Machine-learning estimates, not calculations

* α-quartz SiO2, Ge substituting for Si next to Li replacing a Si atom: surrogate HSE06 (remark: shallow levels aren't counted) +1/0 level relative to the VBM 1.51 eV
* cubic Y2O3, substitutional lanthanum on the yttrium sublattice paired with tellurium on the oxygen site: surrogate HSE06 (remark: shallow levels aren't counted) transition level above valence band (0/-1) 5.31 eV
* AlN in P63mc, Se_N–V_N pair in the +2 charge state, wurtzite: ML-r2SCAN hopping barrier for long-range diffusion 4.86 eV
* zinc-blende GaAs in F-43m, Te substituting for As paired with a Cr interstitial: estimated HSE06 binding energy (positive if they attract) (Te_As(+1) + Cr_i(0) → Te_As–Cr_i(+1)) 0.17 eV